Approximate values from a learned model for possibly hypothetical materials.

P4_2/mnm MgTa2O6 (101) on top of Fm-3m Al (111) / ML-r2SCAN+rVV10 (remark: this method failed a lab check) / work of separation W_sep 1.14 J/m2
PdBi2–Ge (110) interface / ML-r2SCAN with HSE06 band edges (remark: this method failed a lab check) / n-type barrier height 0.63 eV
AuYSe2 (Ibam), temperature: 300 / ML-r2SCAN+rVV10 / isotope-pure κ_ph at T = 300 K, averaged over directions (BTE, r2SCAN) 1.47 W m⁻¹ K⁻¹
Pm-3m LiTl (100) on top of Ia-3 Sc2O3 (110) / ML-r2SCAN+rVV10 (remark: this method failed a lab check) / work of separation W_sep 1.07 J/m2
K3Sr2SbO6 (C2/m) / ML-r²SCAN / effective mass of electrons 0.44 m_e
BaCrAs2O7(0 1 0) slab (P-1), from the bulk band edges / ML-r2SCAN+U / ionization energy 4.91 eV
Ag3Sn2Si3P6 (I-43m) / ML-r²SCAN (remark: without LO-TO splitting) / top zone-centre optical mode 474 1/cm
AlAs–Al0.4375Ga0.5625As0.8125Sb0.1875 heterointerface (substrate: Si0.125Ge0.875(110)) / ML-HSE06 with spin–orbit coupling (remark: this method failed a lab check) / conduction band lineup (Al0.4375Ga0.5625As0.8125Sb0.1875 measured from AlAs) 0.18 eV
Y3RhHf5 (P-62m), Hf–Rh antisite pair, charge: 0 / ML-r²SCAN / defect formation energy E_form of a closely spaced antisite pair 1.41 eV
Sc15Al12V4W2 (C2/m) / ML-r²SCAN / estimated band gap E_g 0.00 eV
a-GaZnSiOx (Ga:Zn:Si = 43:35:22) / ML-r2SCAN with HSE06's shift (remark: a learned potential made the glass; this method failed a lab check) / estimated Tauc gap 3.50 eV
C14H13NO2 (P-1) / ML-HSE / high-frequency dielectric constant ε_∞ 2.97